amorphous Sb37Ga15Te48 by ML-r2SCAN+rVV10 (remark: a learned potential made the glass) -> modulus of elasticity 25.1 GPa
Ta<sub>5</sub>Sr<sub>3</sub>O<sub>15</sub> in P4/mbm, #127 by ML-HSE06 hybrid DFT -> predicted band gap E<sub>g</sub> 0.00 eV
Zn<sub>3</sub>Au<sub>2</sub>Cu in Cmmm, #65 by ML-r2SCAN meta-GGA -> ΔE<sub>f</sub> -0.17 eV/atom
Sr in P6<sub>3</sub>/mmc, #194, dilute Hf impurity by ML-r2SCAN meta-GGA -> heat of solution with respect to the pure elemental solute 1.44 eV
Ga<sub>3</sub>Sc<sub>10</sub>Ge<sub>3</sub>(11-20) slab in P-62m, #189 by ML-r2SCAN meta-GGA -> vacuum work function 3.87 eV
MgCd2Te3 in P42/mnm by ML-HSE06 hybrid DFT -> predicted band gap E<sub>g</sub> 2.20 eV
CuYS<sub>2</sub> in I-42d, #122 by ML-r2SCAN meta-GGA (remark: without LO-TO splitting) -> highest phonon wavenumber at q = 0 (without LO–TO splitting) 333 1/cm
HfZnLa<sub>2</sub>O<sub>6</sub> in P2<sub>1</sub>/c, #14, Zn antisite on the Hf site (Zn<sub>Hf</sub>) by ML-HSE06 hybrid DFT (remark: further charges may be stable) -> (0/−) CTL above the VBM 0.73 eV
monolayer WSi2N4 on ZrN(100) by ML-r2SCAN+rVV10 -> work of separation without relaxation 0.61 J/m^2
Ba2Mg2Sb3 in C2/m, (100) surface, from the bulk band edges by ML-r2SCAN+rVV10 -> ionisation energy 2.05 eV
amorphous Y59Si35Ta6 oxynitride with 20% N by ML-r2SCAN meta-GGA (remark: a learned potential made the glass) -> predicted bandgap with tail states 3.48 eV
Ca<sub>0.5</sub>Pb<sub>0.5</sub>Zr<sub>0.5</sub>Hf<sub>0.5</sub>O<sub>3</sub>/SrZr<sub>0.5</sub>Hf<sub>0.5</sub>O<sub>3</sub> interface, (001) orientation, at the in-plane lattice constant of KTaO<sub>3</sub> by an ML model of a dielectric-dependent hybrid + spin-orbit coupling (remark: this method failed a lab check) -> valence band offset E<sub>v</sub>(Ca<sub>0.5</sub>Pb<sub>0.5</sub>Zr<sub>0.5</sub>Hf<sub>0.5</sub>O<sub>3</sub>) − E<sub>v</sub>(SrZr<sub>0.5</sub>Hf<sub>0.5</sub>O<sub>3</sub>) 1.54 eV
a-Ge<sub>12</sub>P<sub>13</sub>Te<sub>53</sub>Se<sub>22</sub> (at.%) by ML-r2SCAN with HSE06's shift (remark: a learned potential made the glass; this method failed a lab check) -> predicted Tauc band gap 0.78 eV
MgSr2S3 in Cmc21, (010) surface, from the bulk band edges by ML-r2SCAN meta-GGA -> ionisation energy 4.87 eV
KZrTiTe10 in P1 by ML-r2SCAN+rVV10 -> bulk modulus 21.5 GPa
HfIn<sub>2</sub>GeTe<sub>6</sub> in R3, #146 by ML-r2SCAN+rVV10 -> ΔE<sub>f</sub> -0.45 eV/atom